Estimates, from a fitted model

Columns: ML-estimated Knoop hardness [GPa]; ML-estimated volume per atom [Å³ per atom]; ML-estimated formation enthalpy [eV/atom]
GeAu: 2.04 18.7 -0.01
PtN (P63/mmc): 10.1 11.4 0.38
cubic Al12Re (Im-3): 4.02 16.6 -0.14
Fe0.97Sb1.99As0.006P0.014O4: 2.60 15.6 -1.49
Lu6FeTe2: 4.06 25 -0.71
La3Cu4Ge4: 4.76 19.8 -0.62
Hf7Fe6: 8.0 16.2 -0.26
Fe1.07Se0.8Te0.2: 2.08 19.5 -0.32
PdSmAgS3: 2.29 20 -1.14
ErFeCl4: 1.40 25 -1.93
Sr2Ni3B6: 12.7 12.4 -0.37
MgGeP2 (I-42d): 8.0 22 -0.41
CdNdCuS3: 2.50 21 -1.31
Sn0.5Se0.1S0.9Pb0.5: 0.75 26 -0.50
ZrHfVNbPtC5: 15.2 11.5 -0.63
Ti0.93Zr0.07B2: 26.2 8.7 -1.09
cubic LuNb6 (Pm-3m): 1.85 19.3 -0.01
Hf0.54O4Zr1.46: 10.5 11.5 -3.83
BaDyCuS3: 2.84 23 -1.95
BaIn4Se7: 2.21 29 -0.95
YNb7W: 3.81 19.1 0.01
SiBW: 21.1 11.3 -0.35
Hf0.37Ta0.63B2: 21.8 9.1 -0.81
ZnLaCuAs3: 3.81 21 -0.71
Fe2H: 7.1 8.3 0.01
CaCl6O11: 1.58 16.9 -0.40
Sn5CdSe: 1.35 28 -0.17
Ta0.97P0.03NbVMoW: 5.7 16.2 -0.11
AgBC: 9.3 11.2 0.24
YNi3Ge: 6.3 14.6 -0.59
Ti0.1V0.9C: 32.7 9.4 -0.56
B2Mo0.7W0.3: 18.8 8.7 -0.37